crystal & symmetry & method & electron effective mass [m_e] \\
\hline
CrSnF$_{7}$ & #127 & ML-r²SCAN+U & 1.45 \\
V$_{6}$Zn$_{2}$CrGaPd$_{2}$O$_{24}$ & #161 & ML-r²SCAN+U & 4.8 \\
RbNaLi2Ag2O3 & P-1 & ML-r2SCAN & 0.87 \\
ScAgS$_{2}$ & #113 & ML-r2SCAN & 0.90 \\
PmGeBiO$_{5}$ & #2 & ML-r2SCAN & 1.12 \\
Y9HgTaW5O32 & P2 & ML-r2SCAN & 4.1 \\
Na$_{4}$SnBr$_{6}$ & #167 & ML-r²SCAN+rVV10 & 1.13 \\
CaMnH$_{2}$Cl$_{8}$ & #12 & ML-r²SCAN+U+rVV10 & 5.1 \\
Tl$_{3}$SbPo$_{3}$ & #198 & ML-r²SCAN+rVV10 & 0.29 \\
ordered Mo$_{0.875}$W$_{0.125}$Se$_{0.5}$S$_{1.5}$ & #15 & ML-r²SCAN+rVV10, without spin-orbit coupling, over all directions & 0.83 \\
NaBeF$_{3}$ & #15 & ML-r2SCAN & 0.63 \\
Hf$_{2}$(PO$_{4}$)$_{2}$(SeO$_{4}$) & #9 & ML-r2SCAN & 1.86 \\